Estimates from a network trained on simulations (not calculations).

TiPd2Be (Fm-3m), (111) surface / ML-r2SCAN / surface formation energy: 1.7 J/m2
Sr2Ra2As2O (I4/mmm, no. 139), (001) surface / ML-r2SCAN+rVV10 / surface formation energy: 0.5 J/m2